crystal; theory; remark; ΔEf [eV per atom]
amorphous In66Ta16Sn11As7 oxide; ML-r2SCAN+rVV10; a learned potential made the glass; -2.03
amorphous La68Y24Mg8 oxide; ML-r2SCAN+rVV10; a learned potential made the glass; -3.63
a-Sb4Te65S31 (at.%); ML-r2SCAN+rVV10; a learned potential made the glass; 0.10
amorphous Si52Nb16C11N21 at 2.537 g/cm³; ML-r2SCAN+rVV10; a learned potential made the glass; -0.31
a-Ge62Te19S19 (at.%); ML-r2SCAN+rVV10; a learned potential made the glass; 0.03
a-(TiO2)0.693(Ta2O5)0.242(B2O3)0.065; ML-r2SCAN+rVV10; a learned potential made the glass; -3.10
a-In2O3–SnO2–ZnO (27.4 mol% In2O3, 43.3 mol% SnO2, 29.3 mol% ZnO); ML-r2SCAN+rVV10; a learned potential made the glass; -1.73
a-(TiO2)0.802(Nb2O5)0.132(Bi2O3)0.066; ML-r2SCAN+rVV10; a learned potential made the glass; -3.02
amorphous N61B39 oxide; ML-r2SCAN+rVV10; a learned potential made the glass; -1.55
Fe65Hf7Ge7B21 amorphous alloy (at.%); ML-r2SCAN meta-GGA; a learned potential made the glass; -0.04
a-(SiO2)0.667(La2O3)0.2(Al2O3)0.133; ML-r2SCAN+rVV10; a learned potential made the glass; -3.30
a-(HfO2)0.876(Sc2O3)0.124; ML-r2SCAN+rVV10; a learned potential made the glass; -3.75